Surrogate-model predictions

formula, method, remark, ideal work of separation [J/m^2]
R3m NiS(11-20) on Pm-3m VTc(111), estimated r2SCAN+rVV10, -, 3.3
YBO₃(100)/HoNiSb(110) stack, estimated r2SCAN+rVV10, -, 1.7
P63/mmc La(0001) on Cmcm BaZnOS(010), estimated r2SCAN+rVV10, this method failed a lab check: work of separation, 0.9
TaSe₃(102̄)/CrO₂(101) stack, estimated r2SCAN+rVV10, -, 0.8
ThN(100)/MoB₂(011̄2) stack, estimated r2SCAN+rVV10, -, 2.9
Zn(0001) in contact with anatase-structured TiO₂(001), estimated r2SCAN+rVV10, this method failed a lab check: a work of adhesion's change between two substrates, 0.6